ML estimates for real and hypothetical materials (not simulated directly):

Calculations on an amorphous Al0.6Si0.4O1.7/AlGaAs2 gate stack with ML-r2SCAN with hybrid band edges (remark: a learned potential made the glass; this method failed a lab check) yield an electron barrier of 2.05 eV.

Calculations on the (110) surface of CoAsO4 in I41md with ML-r2SCAN+U yield a surface energy of 1.24 J/m².

Calculations on C16H19N2Sb in P-1 (temperature: 300) with ML-r2SCAN yield a mean lattice thermal conductivity with one isotope of each element at 300 K by the Boltzmann equation in r2SCAN of 1.19 W/(m K).

Calculations on an isolated Cu impurity in Pd (palladium) with ML-r2SCAN yield a heat of solution from its element of -0.19 eV.

With ML-HSE06 on a learned potential's paths, we obtain for oxygen diffusion via vacancies in La6WO12 in P4_22_12, #94 (ion charge: -2, path: the easiest) a migration barrier of 0.77 eV.

Calculations on the Sc2Pd5Bi3(01-12) surface in R-3m, #166 with ML-r2SCAN+rVV10 yield a surface energy of 1.00 J/m².

With ML-RPBE, we obtain for the (101) face of CrGe (chromium monogermanide) in Pnma, #62 an adsorption energy of S by RPBE of -1.32 eV.

With an ML model of the study of a defect (r2SCAN+rVV10, against HSE06's band edges), we obtain for a Cu_i center in Sr3PdAs2 in Pnma, #62 (remark: further charges may be stable) a defect's formation energy in mid-gap, under the growth that favours it of 1.29 eV.

Calculations on an O_i center in SrO (strontium oxide) in Fm-3m, #225 (optimal growth conditions for forming the defect) with ML-r2SCAN with HSE06 band edges (remark: further charges may be stable) yield a formation energy with Fermi level in mid gap of 1.77 eV.

With ML-r2SCAN, we obtain for LaTl on amorphous ZrO2 (remark: a learned potential made the glass) a unrelaxed work of separation of 3.04 J/m².

With ML-HSE06 + SOC, we obtain for an In0.1875Ga0.8125As0.6875Sb0.3125/GaP1−xSbx (x = 0.875) heterostructure, (110) orientation, at the in-plane lattice constant of InAs (remark: this method failed a lab check) an electron barrier from the first layer into the second of 0.65 eV.

With ML-r2SCAN, we obtain for amorphous SiO2/HfO2 with an oxide layer of 75% Sm and 25% Sc (remark: a learned potential made the glass; this method failed a lab check; the HfO2 is largely crystalline) a threshold shift of -0.424 V.

With ML-r2SCAN+rVV10 with HSE06 band edges, we obtain for the zinc gallate (001)–rhenium (0001) interface an electron barrier of 0.96 eV.

With ML-r2SCAN, we obtain for Hf5NbN4 in C2/m, #12 a bulk modulus of 225 GPa.

With ML-r2SCAN+rVV10 with HSE06 band edges, we obtain for an In_Sn center in TiSnO3 in P2_1/m, #11 (remark: further charges may be stable) a transition level above valence band (0/-1) of 1.29 eV.

With ML-r2SCAN, quasi-harmonic to first order, we obtain for Tb4Se3 in I-43d, #220 a mean linear thermal expansion at 300 K by r2SCAN of 13.3 10⁻⁶/K.

Calculations on BaSr3Mo2O10 in P1, #1 (calculated at 300 K) with ML-r2SCAN yield an isotopically pure lattice thermal conductivity of 1.16 W/(m K).

Calculations on an amorphous SiTe0.8N0.8/4H-SiC gate stack with ML-r2SCAN with hybrid band edges (remark: a learned potential made the glass; this method failed a lab check) yield an electron barrier of 0.80 eV.

With ML-r2SCAN, we obtain for the AgCdSbSe4(116) surface in I-4, #82 an ionization potential of 5.67 eV.

With ML-HSE06, we obtain for the TcPO5(10-17) surface in R3, #146 (from the bulk band edges) an ionization potential of 8.17 eV.

Calculations on crystalline Pt3Cu deposited on amorphous alumina with ML-r2SCAN (remark: a learned potential made the glass) yield a unrelaxed work of separation of 1.16 J/m².

Calculations on a-Zn0.48In0.41Zr0.11O1.315 with ML-r2SCAN+rVV10 (remark: a learned potential made the glass) yield a density of 6.18 g/cm³.

Calculations on La6ZnSb2 in Amm2 with ML-r2SCAN+rVV10 yield a shear modulus of 24.8 GPa.

Calculations on bilayer Nb2MnS6 with ML-r2SCAN+rVV10 (remark: this method failed a lab check) yield a work of separation of 0.343 J/m².

With ML-r2SCAN+rVV10 with HSE06 band edges, we obtain for a F_S center in KYS2 in R-3m, #166 (remark: further charges may be stable) a transition level above valence band (+1/0) of 3.21 eV.

Calculations on Bi3Ni deposited on amorphous alumina with ML-r2SCAN (remark: a learned potential made the glass; this method failed a lab check) yield an effective work function of 4.34 eV.

Calculations on Fr7CsLi4Co4F24 in C2/m, #12 with ML-HSE06 yield a predicted band gap of 3.79 eV.

With ML-r2SCAN with HSE06's shift, we obtain for a-Ta0.48Lu0.44Pb0.08O1.94 (remark: a learned potential made the glass; this method failed a lab check) a predicted Tauc gap of 4.64 eV.

Calculations on a SrxPb1−xTiO3 (x = 0.5)/lead titanate heterostructure, (001) orientation, at the in-plane lattice constant of BiInO3 with an ML model of a dielectric-dependent hybrid + SOC (remark: this method failed a lab check) yield an electron barrier from the first layer into the second of -0.15 eV.

Calculations on a V_As center in Be2GeSiAs4 in I-4, #82 with ML-r2SCAN with HSE06 band edges (remark: further charges may be stable) yield a transition level above valence band (+1/0) of 0.38 eV.

Calculations on the magnesium titanate (10−14)–titanium nitride (001) interface with ML-r2SCAN+rVV10 with HSE06 band edges yield an electron barrier of 0.65 eV.

With an ML model of a dielectric-dependent hybrid + SOC, we obtain for a lanthanum scandate/BiGaxSc1−xO3 (x = 0.25) heterostructure, (001) orientation, at the in-plane lattice constant of Y0.5Bi0.5Ga0.25Lu0.75O3 (remark: this method failed a lab check) an electron barrier from the first layer into the second of -1.89 eV.